Formula & Symmetry & Case & Method & Remark & Result \\
\hline
Li2V6C11 & Fmmm, No. 69 & single Li ↔ V site swap, charge: 0 & ML-r²SCAN & - & ΔE for site exchange of a nearby atom pair 1.86 eV \\
Ba2RuRhAl & Imm2, No. 44 & - & ML-r²SCAN & - & shear modulus 17.1 GPa \\
BaVO3Cl & P2_1, No. 4 & - & ML-r2SCAN+U & without LO-TO splitting & highest Γ-point phonon frequency 953 cm⁻¹ \\
interface of Al0.4375Ga0.5625As with AlAs0.0625P0.9375 on GaAs0.55P0.45(110) & - & - & ML-HSE06 + SOC & this method failed a lab check & VBO (Al0.4375Ga0.5625As relative to AlAs0.0625P0.9375) 0.88 eV \\